These calculated values have been blurred a little, so none is exact.

Question: For a Hf2Si(001)/AlP(110) Schottky contact (remark: this method failed a lab check: a barrier's change between two metals on one substrate), what is the Schottky barrier to the valence band in approximate r²SCAN+rVV10 with HSE06 band edges? Answer: about 1.95 eV.
Entry for ScB12 on AlGaN2(0001) (remark: this method failed its lab check): approximate r²SCAN with HSE06 band edges Schottky barrier to the valence band = about 3.3 eV.
Turning to P42/mnm IrO2(100) on Amm2 KNbO3(010) (remark: this method failed a lab check: a barrier's change between two metals on one substrate), the approximate r²SCAN+rVV10 with HSE06 band edges Schottky barrier to the valence band amounts to about 2.35 eV.
Density functional theory with approximate r²SCAN with HSE06 band edges puts the Schottky barrier to the valence band for GaAs(100) covered by ScRu (remark: this method failed its lab check) at about 1.46 eV.
Q: What is the approximate r²SCAN+rVV10 with HSE06 band edges Schottky barrier to the valence band for Nb(110)/ML InSe (remark: the sheet didn't stay whole; this method failed a lab check: a barrier's change between two contacts, against spectra)? A: about 1.3 eV.
The approximate r²SCAN+rVV10 with HSE06 band edges value of the Schottky barrier to the valence band for monolayer Sb2Te3 on TaSe2 (remark: this method failed a lab check: a barrier's change between two contacts, against spectra) is 0.47 eV.
With the approximate r²SCAN+rVV10 with HSE06 band edges functional, the Schottky barrier to the valence band for P6/mmm SrPd5(0001) on Fd-3m Ge(111) (remark: this method failed a lab check: a barrier's change between two metals on one substrate) works out to about 0.6 eV.
For Si(111) covered by Hf2Si, with segregated N (remark: this method failed its lab check), we find the approximate r²SCAN with HSE06 band edges Schottky barrier to the valence band to be about 0.65 eV.
According to approximate r²SCAN+rVV10 with HSE06 band edges, the Schottky barrier to the valence band for monolayer HfS2 on Ti2CCl2 (remark: this method failed a lab check: a barrier's change between two contacts, against spectra) equals about 1.70 eV.
Approximate r²SCAN with HSE06 band edges | AlGaAs2(110) covered by TiC (remark: this method failed a lab check: a barrier's change between two contacts on one III–V crystal; this method failed a lab check: a barrier's change between two nitrides or other such compounds on Si or Ge) | Schottky barrier to the valence band | 0.5 eV
For Si(110) covered by W, we find the approximate r²SCAN with HSE06 band edges Schottky barrier to the valence band to be 0.86 eV.
For a tetragonal MoO2(001)/CaTe(100) Schottky contact (remark: this method failed a lab check: a barrier's change between two metals on one substrate), the Schottky barrier to the valence band at the approximate r²SCAN+rVV10 with HSE06 band edges level of theory is about 0.15 eV.
The approximate r²SCAN+rVV10 with HSE06 band edges functional places the Schottky barrier to the valence band for a WB2(0001)/ZnGa2O4(111) Schottky contact (remark: this method failed a lab check: a barrier's change between two metals on one substrate) at 3.8 eV.
The short answer is that the approximate r²SCAN+rVV10 with HSE06 band edges Schottky barrier to the valence band for a Mo(111)/Se(10-10) Schottky contact (remark: this method failed a lab check: a barrier's change between two metals on one substrate) is about 0.02 eV.
For a system consisting of the crystalline HfTaN2–amorphous HfO2 interface (remark: a learned potential made the glass; doubtful), the approximate r²SCAN with HSE06 band edges Schottky barrier to the valence band is about 3.31 eV.
Method: approximate r²SCAN with HSE06 band edges; property: Schottky barrier to the valence band; structure: 4H-SiC(0001) covered by Au (remark: this method failed its lab check); value: 1.47 eV.
